Machine-learning estimates, not calculations

monoclinic TaTe2(20-1) covered by rhombohedral As(0001)
functional: ML-estimated r2SCAN+rVV10
ideal work of separation: 0.36 J/m^2

tetragonal Pt3Ge(101) covered by tetragonal TaO2(110)
functional: ML-estimated r2SCAN+rVV10
ideal work of separation: 1.66 J/m^2

tetragonal Cr5B3(001) covered by monoclinic Hf2Te(001)
functional: ML-estimated r2SCAN+rVV10
ideal work of separation: 2.68 J/m^2

trigonal MgI2(0001) covered by D88 Ti5Si3(0001)
functional: ML-estimated r2SCAN+rVV10
remark: this method failed a lab check: work of separation
ideal work of separation: 0.62 J/m^2

Al(001) in contact with W5Si3(101)
functional: ML-estimated r2SCAN+rVV10
remark: this method has passed no lab check, and failed one on pairs that react
ideal work of separation: 3.24 J/m^2

trigonal La2O3(0001) covered by rhombohedral TlErS2(0001)
functional: ML-estimated r2SCAN+rVV10
ideal work of separation: 0.28 J/m^2

Fm-3m Cu(100) on C2/m NbTe2(10-1)
functional: ML-estimated r2SCAN+rVV10
ideal work of separation: 1.18 J/m^2

Fd-3m YPt2(110) on Fm-3m KH(110)
functional: ML-estimated r2SCAN+rVV10
remark: this method failed a lab check: work of separation
ideal work of separation: 1.27 J/m^2